| compound | space group | theory | Abbe number (ν$_{d}$) |
|---|---|---|---|
| tetragonal AgBCl$_{4}$ | P$\bar{4}$2c, no. 112 | ML-r2SCAN+rVV10 shifted to the HSE06 gap | 46.6 |
| Zn(BF4)F | C2/c | ML-r2SCAN+U shifted to the HSE06 gap | 114 |
| trigonal BaAg$_{2}$MnMo$_{2}$O$_{8}$ | P$\bar{3}$, no. 147 | ML-r2SCAN+U shifted to the HSE06 gap | 16.0 |
| monoclinic C$_{10}$H$_{18}$P$_{2}$O$_{6}$ | P2$_{1}$, no. 4 | ML-r2SCAN+rVV10 shifted to the HSE06 gap | 55.9 |
| triclinic Ga$_{12}$H$_{10}$N$_{10}$Mg | P$\bar{1}$, no. 2 | ML-r2SCAN+rVV10 shifted to the HSE06 gap | 23.2 |
| tetragonal C$_{5}$H$_{4}$Te$_{3}$ | P4/mmm, no. 123 | ML-r2SCAN+rVV10 shifted to the HSE06 gap | 7.2 |
| Al2S2FCl | Cm | ML-r2SCAN+rVV10 shifted to the HSE06 gap | 33.3 |
| orthorhombic Ba$_{3}$In$_{2}$WO$_{9}$ | Immm, no. 71 | ML-r2SCAN shifted to the HSE06 gap | 27.6 |